ML estimates (not simulated directly):

We ran ML-r2SCAN+rVV10 with HSE06 band edges on P4/mmm Sr2Nb5O9(001) on F-43m BAs(110) (remark: this method failed a lab check) and found that its electron barrier is 1.1 eV.
When a tetragonal Zr2Si (101)/antifluorite Na2O (110) stack is calculated with ML-r2SCAN+rVV10 with HSE06 band edges (remark: this method failed a lab check), the electron barrier is 0.1 eV.
We ran ML-r2SCAN+rVV10 with HSE06 band edges on a monoclinic TaSb2 (20-1)/tetragonal Sr2ZnN2 (001) stack (remark: this method failed a lab check) and found that its electron barrier is 1.1 eV.
We ran ML-r2SCAN+rVV10 with HSE06 band edges on a cubic Co2MnSi (110)/cubic ScPtSb (100) stack (remark: this method failed a lab check) and found that its electron barrier is 0.9 eV.
When P4/mmm PdHg(101) on Fm-3m CaO(100) is calculated with ML-r2SCAN+rVV10 with HSE06 band edges (remark: this method failed a lab check), the electron barrier is 3.1 eV.
When a tetragonal ZrAl3 (001)/orthorhombic Ba5Sb4 (100) stack is calculated with ML-r2SCAN+rVV10 with HSE06 band edges (remark: this method failed a lab check), the electron barrier is 0.2 eV.
When an antifluorite Ir2P (111)/α-GaF3 (01-12) stack is calculated with ML-r2SCAN+rVV10 with HSE06 band edges (remark: this method failed a lab check), the electron barrier is 0.8 eV.
We ran ML-r2SCAN+rVV10 with HSE06 band edges on a tetragonal Hf3Ge (110)/layered perovskite Ca3Ti2O7 (100) stack (remark: this method failed a lab check) and found that its electron barrier is 0.2 eV.
We ran ML-r2SCAN+rVV10 with HSE06 band edges on a rhombohedral Ni3S2 (01-12)/hexagonal InN (11-20) stack (remark: this method failed a lab check) and found that its electron barrier is -0.7 eV.
We ran ML-r2SCAN+rVV10 with HSE06 band edges on a tetragonal TaAs (001)/orthorhombic GeS (100) stack (remark: this method failed a lab check) and found that its electron barrier is 0.6 eV.
We ran ML-r2SCAN+rVV10 with HSE06 band edges on a MgCu2-type HfMo2 (111)/rhombohedral CaCO3 (0001) stack (remark: this method failed a lab check) and found that its electron barrier is 2.5 eV.
When a monoclinic CoGe (100)/orthorhombic MgB4 (001) stack is calculated with ML-r2SCAN+rVV10 with HSE06 band edges (remark: this method failed a lab check), the electron barrier is 0.9 eV.
When a fluorite-type PtIn2 (111)/hexagonal BN (0001) stack is calculated with ML-r2SCAN+rVV10 with HSE06 band edges (remark: this method failed a lab check), the electron barrier is 2.6 eV.
When a 3C-Ag (110)/3R-CuCrO2 (01-12) stack is calculated with ML-r2SCAN+rVV10 with HSE06 band edges (remark: this method failed a lab check), the electron barrier is 1.4 eV.
We ran ML-r2SCAN+rVV10 with HSE06 band edges on a trigonal Sb2Te (0001)/tetragonal Sr3SiO5 (110) stack (remark: this method failed a lab check) and found that its electron barrier is 3.6 eV.
When a trigonal Ti3O (0001)/hexagonal CuAlO2 (11-20) stack is calculated with ML-r2SCAN+rVV10 with HSE06 band edges (remark: this method failed a lab check), the electron barrier is 1.4 eV.
When a hexagonal Ti (0001)/foordite SnNb2O6 (100) stack is calculated with ML-r2SCAN+rVV10 with HSE06 band edges (remark: this method failed a lab check), the electron barrier is 0.3 eV.
When a cubic TiC (100)/tetragonal Zr3GeO8 (001) stack is calculated with ML-r2SCAN+rVV10 with HSE06 band edges (remark: this method failed a lab check), the electron barrier is 2.2 eV.
When a tetragonal Ta3B2 (100)/orthorhombic La2TiO5 (001) stack is calculated with ML-r2SCAN+rVV10 with HSE06 band edges (remark: this method failed a lab check), the electron barrier is 0.9 eV.
We ran ML-r2SCAN+rVV10 with HSE06 band edges on a hexagonal Dy (10-10)/orthorhombic YF3 (010) stack (remark: this method failed a lab check; 4f levels left out) and found that its electron barrier is 2.5 eV.
We ran ML-r2SCAN+rVV10 with HSE06 band edges on a fcc Cu (100)/rhombohedral BaSiF6 (10-10) stack (remark: this method failed a lab check) and found that its electron barrier is 3.9 eV.
When a MgCu2-type ZrW2 (110)/triclinic In4Sn3O12 (001) stack is calculated with ML-r2SCAN+rVV10 with HSE06 band edges (remark: this method failed a lab check), the electron barrier is -0.6 eV.
When a face-centered cubic Rh (100)/tetragonal NiSi3P4 (100) stack is calculated with ML-r2SCAN+rVV10 with HSE06 band edges (remark: this method failed a lab check), the electron barrier is 0.6 eV.
When a hexagonal MoP (0001)/matlockite-type BaHBr (001) stack is calculated with ML-r2SCAN+rVV10 with HSE06 band edges (remark: this method failed a lab check), the electron barrier is 1.2 eV.